A fitted model's guesses for possibly hypothetical materials (not simulated directly):

With ML-HSE06, we obtain for Mn substituting for In in TiIn2O5 (Pnma) (remark: further charges may be stable) a donor level (0/+) above Ev of 1.47 eV.

Calculations on Zr substituting for La in LaCaSbSe (R3m) with ML-r2SCAN+rVV10 with HSE06 band edges (remark: further charges may be stable) yield a donor level (0/+) above Ev of 0.68 eV.

With ML-r2SCAN with HSE06 band edges, we obtain for N substituting for O in ScRb3O3 (C2/m) (remark: further charges may be stable) a donor level (0/+) above Ev of 1.02 eV.

Calculations on Sr on Fe's site in Fe2Ge3 (Pcca) with ML-DD-RSH-CAM (remark: further charges may be stable) yield a donor level (0/+) above Ev of 0.51 eV.

With ML-DD-RSH-CAM, we obtain for a missing O atom in GaGd3O6 (R-3) (remark: further charges may be stable) a donor level (0/+) above Ev of 4.69 eV.

Calculations on Er substituting for Cd in Cd3CaSe4 (P-43m) with ML-r2SCAN+rVV10 with HSE06 band edges (remark: further charges may be stable; 4f levels left out) yield a donor level (0/+) above Ev of 2.08 eV.

Calculations on Al substituting for Sn in SnMnBi2S6 (P2_1/c) with ML-DD-RSH-CAM (remark: further charges may be stable) yield a donor level (0/+) above Ev of 0.17 eV.

Calculations on N substituting for O in EuKO2 (P6_3/mmc) with ML-HSE06 (remark: further charges may be stable) yield a donor level (0/+) above Ev of 0.91 eV.